At the ML-HSE06 level, BrCdClO2Sn2 (001) (Cm) (from the bulk band edges) shows an ionization potential of 6.28 eV.
At the ML-r2SCAN level, a dilute Ba solute in W (Im-3m) shows a solution energy referenced to the solute's elemental chemical potential of 7.27 eV.
According to ML-r²SCAN+rVV10 with HSE06 band edges, the calcium oxide (100)/NaInSe2(11-20) heterojunction, fit 2 has a valence band offset of CaO with respect to NaInSe2 of -0.70 eV.
According to ML-r2SCAN, SrCoIrGe2 (I-4m2) has a compression modulus of 85 GPa.
At the ML-r²SCAN on a learned potential's paths level, Si migration by the vacancy mechanism in Ac3Th2Si5 (Cmcm) (path: the easiest) shows an E_mig of 1.23 eV.
At the ML-r2SCAN level, an amorphous SiO2/HfO2 stack with an oxide layer whose cations are 75% tellurium and 25% barium (remark: a learned potential made the glass; this method failed a lab check; the HfO2 is largely crystalline) shows a ΔV_th of -0.987 V.
At the ML-HSE06+SOC level, the GaAsSb (Sb content 43.75%)–InAlAs (In content 37.5%) heterointerface, coherently strained to (110)-oriented GaP (remark: this method failed a lab check) shows a conduction band offset of In0.375Al0.625As with respect to GaAs0.5625Sb0.4375 of -0.09 eV.
At the ML-PBEsol+U level, Cu3Ga2O6V (P6_3/mcm) shows an optical permittivity ε_opt of 6.46.
At the ML-r2SCAN level, Bi2NiZr6 (P-62m) shows a plasma frequency of 3.05 eV.
At the ML-r2SCAN level, BrCa2O4Sm (P4/mmm) shows an effective mass of a hole (m*_h) of 1.79 m_0.
According to ML-HSE06, FeMnMoO4 (Imma) has an optical permittivity ε_opt of 5.27.
According to ML-r²SCAN, quasi-harmonic to first order, Be19C9Si2 (P6_3mc) has an α_V/3 at 300 K (r2SCAN) of 7.6 ppm/°C.